Approximate values: calculated results with some random noise added.

For reference, the approximate r2SCAN+rVV10 with HSE06 band edges valence band offset E_v(bottom layer) − E_v(top layer) for 1L-ZrSeS/1L-HfS2 (remark: this method failed a lab check: barrier for holes) is about -0.55 eV.
Approximate r2SCAN+rVV10 with HSE06 band edges predicts the valence band offset E_v(bottom layer) − E_v(top layer) for 1L-WSi2N4/1L-CdPSe3 (remark: this method failed a lab check: barrier for holes) to be -0.55 eV.
For 1L-PtTeS/1L-WTeSe (remark: unreliable, as it has next to no gap; this method failed a lab check: barrier for holes), we find the approximate r2SCAN+rVV10 with HSE06 band edges valence band offset E_v(bottom layer) − E_v(top layer) to be 1.01 eV.
Applied to 1L-SiH/1L-WS2 (remark: this method failed a lab check: barrier for holes), approximate r2SCAN+rVV10 with HSE06 band edges gives the valence band offset E_v(bottom layer) − E_v(top layer) as about -0.64 eV.
Here the valence band offset E_v(bottom layer) − E_v(top layer) for 1L-WS2/1L-ZrSe3 (remark: this method failed a lab check: barrier for holes) is given by approximate r2SCAN+rVV10 with HSE06 band edges as -0.1 eV.
Our approximate r2SCAN+rVV10 with HSE06 band edges estimate of the valence band offset E_v(bottom layer) − E_v(top layer) for Mo0.75W0.25Te2 on HfS2 (remark: unreliable, as it has next to no gap; this method failed a lab check: barrier for holes) is about -2.2 eV.
